README: all listed values are machine-learned estimates of what the stated method would give and should not be cited as calculations or measurements. Some random noise has been added.

The short answer is that the estimated r2SCAN work of separation (relaxed, with the impurity staying on whichever surface gives the lower energy) for Ca(001)/Ga2O3(100) (β-gallia structure) with B at a dose of 9.1e14 cm^-2 between film and substrate (remark: not checked against measurements) is 1.3 J/m².
For the Ir(111)-on-BaO-ended cubic perovskite-type BaSnO3(001) interface carrying B at a coverage of 0.19 ML (remark: not checked against measurements), the relaxed work of separation (cost per unit area of detaching the film, with the impurity on the more favourable face) at the estimated r2SCAN level of theory is about 1.7 J/m².
We consider the Pd(001)-on-TiO2(110) (rutile structure) interface carrying 3.9e14 atoms/cm² of C (remark: this method failed a lab check: a work of adhesion's change between two substrates), for which the estimated r2SCAN+rVV10 impurity-modified work of separation is about 1.11 J/m².
For Pb(001)/Ta-ended aluminium diboride-type TaB2(0001) with 4.0 atoms of S per square nanometre between film and substrate (remark: not checked against measurements), estimated r2SCAN gives the relaxed work of separation (impurity left on the energetically preferred surface) as 0.8 J/m².
System: Ir(111) on K2NiF4-type Sr2TiO4(001) with N at an areal density of 3.3 nm^-2 trapped beneath the film (remark: this method failed a lab check: a work of adhesion's change between two substrates); functional: estimated r2SCAN+rVV10; relaxed adhesion energy (work per area to split the interface, minimized over which surface keeps the impurity): 0.8 J/m².
Applied to Fe(110) on CuAl2-type Ni2B(101) with 0.77 ML of Zr where the two meet (remark: this method has passed no lab check, and failed one on pairs that react), estimated r2SCAN+rVV10 gives the work of separation (relaxed separated slabs minus the joined interface, per unit area, with the impurity on its preferred side) as about 4.6 J/m2.
